About these data: all values are estimated by a machine-learned model of the named method and are neither calculated nor measured. Some random noise has been added.

The estimated r2SCAN+rVV10 value of the work of separation for Ni(001) on HfO₂(101) (tetragonal zirconia structure) with an amount of carbon equivalent to 1/4 ML between them (remark: this method failed a lab check: a work of adhesion's change between two substrates) is 1.2 J m⁻².
In estimated HSE06 hybrid DFT, the binding energy Eb for neutral pair from neutral constituents (energy cost of separating the pair) associated with Cd on Ge's site next to Re on Ge's site in zinc-blende SiGe (F-43m, an ordered alloy) is 0.6 eV.
In this work, the segregation energy (final minus initial energy as the dopant leaves the semiconductor interior for the best interface site) for tin on a host lattice site at the interface of Pt₂Sn₃ on Si(110) (remark: an idealized interface) at the estimated r2SCAN meta-GGA level is -0.5 eV.
The estimated HSE06 hybrid DFT number for the pair binding energy (positive if bound) for neutral defects of the F_Ge–Pt_i complex in zinc-blende SiGe (chemically ordered alloy) is 3.2 eV.
